Estimates, from a fitted model

ML-estimated fundamental gap [eV]
KTlP2S8 is 2.58
Eu0.99Sr0.01Mg2Sb2 (europium strontium magnesium antimonide) is 0.82
Ga1.45Sb0.55Se0.3 is 0.67
Y3AlS5.95Te0.05 is 2.95
In2TbS4 (indium terbium sulfide) is 1.48
As0.2P0.8 is 0.28
Rb2TeMoO6 is 3.71
Sr3BN3 is 1.80
LuCu6Mo5ClO22 is 2.16
CeFeO3 (cerium iron oxide) is 1.72
MgGa2GeSe6 is 2.50
CsTb2AgSe4 (cesium terbium silver selenide) is 1.73
GeAsPd is 0.73
Lu0.9Ho0.1VO4 (lutetium holmium vanadium oxide) is 3.74
W0.1Mo0.9Se2 (tungsten molybdenum selenide) is 1.50
KYHo2Te4O13 is 3.65
Li0.9Na0.1BiO2 (lithium sodium bismuth oxide) is 2.84
HoSe3 (holmium selenide) is 0.98
Ca2W2O7 (calcium tungsten oxide) is 1.35
Na2.9K0.1MoO4F is 4.74
Sc2Se3 is 1.52
RbAsCr2O9 is 2.10
Ba3H6Nd2O18P6 is 6.80
KNbO10Se3 is 3.78
CrGaTe3 is 0.39
EuLiAsSe4 is 1.32
MnCu(BO3)2 is 1.79
CoH13C18N12 is 3.23
H0.2K0.8ErO2 is 5.66
ErSb7Te12 is 0.31
Cs6ZnO4 (cesium zinc oxide) [P6_3mc] is 2.49
FeSn1.5N0.5C2S2 is 1.62